Machine-learning estimates, not calculations

When rhombohedral Ni3Se2(10-11) on a B27-TiB(101) substrate is calculated with ML-predicted r2SCAN+rVV10, the ideal work of separation is 3.52 J/m². When cubic TiC(100) on a tetragonal Pd4Se(001) substrate is calculated with ML-predicted r2SCAN+rVV10, the ideal work of separation is 2.53 J/m². We ran ML-predicted r2SCAN+rVV10 on orthorhombic YSi(111) on a hexagonal BN(0001) substrate (remark: this method failed a lab check: work of separation) and found that its ideal work of separation is 0.32 J/m². We ran ML-predicted r2SCAN+rVV10 on tetragonal VNi3(112) on an orthorhombic PtO2(100) substrate (remark: this method failed a lab check: work of separation) and found that its ideal work of separation is 4.17 J/m². We ran ML-predicted r2SCAN+rVV10 on cubic KBr(110) on a cubic C(111) substrate and found that its ideal work of separation is 0.39 J/m². When α-MoGe2(100) on a tetragonal Zr2Si(101) substrate is calculated with ML-predicted r2SCAN+rVV10, the ideal work of separation is 3.59 J/m². When η′-Cu6Sn5(001) on a rhombohedral Y2C(10-14) substrate is calculated with ML-predicted r2SCAN+rVV10, the ideal work of separation is 2.29 J/m². We ran ML-predicted r2SCAN+rVV10 on α2-Ti3Al(0001) on a cubic Si(111) substrate (remark: this method failed a lab check: work of separation) and found that its ideal work of separation is 3.61 J/m².